# Predictions of a model fitted to DFT for real and hypothetical materials (not first-principles results)

Sr₃Ga₂N₄ [C2/c], Sr-site vacancy, in the growth limit that most favours this defect | ML-r2SCAN with HSE06 band edges (remark: further charges may be stable) | formation energy with Fermi level in mid gap: 2.03 eV
gallium germanium telluride [R3̄m], substitutional Se on the Te site, in the growth limit that most favours this defect | ML-r2SCAN+rVV10 with HSE06 band edges (remark: further charges may be stable) | formation energy with Fermi level in mid gap: 0.05 eV